* Tl2PuSe3 [C2/m], at 300 K: ML-r²SCAN+rVV10 heat-capacity-weighted anharmonic linewidth-to-frequency ratio in percent 4.77
* ordered CaSe0.5S0.5 [R-3m, No. 166], temp. 300 K: ML-r²SCAN+rVV10 heat-capacity-weighted anharmonic linewidth-to-frequency ratio in percent 0.80
* Lu2MgO6Pd [R3, No. 146], temp. 300 K: ML-r2SCAN heat-capacity-weighted anharmonic linewidth-to-frequency ratio in percent 1.58
* BaZn(AsO4)F [Cc], at 300 K: ML-r2SCAN heat-capacity-weighted anharmonic linewidth-to-frequency ratio in percent 3.85
* BrNaO6V [P312, No. 149], temp. 300 K: ML-r2SCAN heat-capacity-weighted anharmonic linewidth-to-frequency ratio in percent 3.92
* ZnAl2GeO6 [R3], at 300 K: ML-r²SCAN+U heat-capacity-weighted anharmonic linewidth-to-frequency ratio in percent 1.40
* Cd2LaO2P2Y [P-1, No. 2], temp. 300 K: ML-r2SCAN heat-capacity-weighted anharmonic linewidth-to-frequency ratio in percent 2.97
* GdB2O4F [P31m], at 300 K: ML-r2SCAN heat-capacity-weighted anharmonic linewidth-to-frequency ratio in percent 2.59